1. LaSc2Mo2N7 in P-4m2: ML-r2SCAN meta-GGA electron polaron binding energy 88 meV
2. Cs3Cd2VSe6 in P1: ML-r2SCAN meta-GGA electron polaron binding energy 93 meV
3. KCaV3Se9 in P-6c2: ML-r2SCAN meta-GGA electron polaron binding energy 51 meV
4. Ac2Be2SnO7 in P-421m: ML-r2SCAN meta-GGA electron polaron binding energy 128 meV